Formula; Symmetry; Theory; Conduction spin splitting [meV]
C14H13N3S; No. 4; ML-r²SCAN with spin–orbit coupling; 0.0